Estimates, from a fitted model

For each compound: ML-estimated dielectric constant; ML-estimated heat conductivity [W/(m K)]; ML-estimated atomic volume Ω [Å³]; ML-estimated bulk modulus [GPa]; ML-estimated formation enthalpy per atom [eV/atom]
Mo2S3O12: 9.3, 2.9, 14.59, 19.3, -1.52
Ba0.75Sr0.25WO4: 9.5, 2.4, 15.73, 62, -2.79
Gd0.536Ir0.134S2: 12.2, 2.2, 21.2, 54, -1.32
RbBa6H9Br4: 9.9, 1.4, 23.4, 25.9, -1.24
Tm0.096Sc0.978Y0.7871Bi0.1389O3: 32.5, 2.3, 12.52, 173, -3.69
CaPdTl3F7: 12.4, 0.68, 17.64, 43.5, -2.33
DyEuS3: 16.6, 1.8, 22.8, 79, -2.27
LaZnO3: 30.3, 4.2, 12.39, 145, -2.74
SrLa2O4: 25.0, 1.9, 16.68, 91, -3.52
NaBi3(ClO2)2: 24.0, 1.1, 18.44, 48.1, -1.47
VGaO4: 10.5, 3.9, 11.91, 111, -2.29